monoclinic CsS<sub>8</sub>Sr<sub>4</sub> (space group No. 12) by ML-r2SCAN+rVV10 -> estimated bandgap 1.57 eV